Estimates, from a fitted model

ML-estimated band gap [eV]:
MgPSe: 2.0
ZnCuSO: 1.2
CsPbBr1.09Cl1.91: 2.7
GaAs0.75Bi0.25: 0.47
rubidium chromium sulfide RbCrS2: 1.8
Li2SrSnSe4 [I-42m]: 2.2
potassium tantalum sodium sulfide K3Ta2Na3S8: 3.1
potassium palladium sulfide K2PdS10: 1.8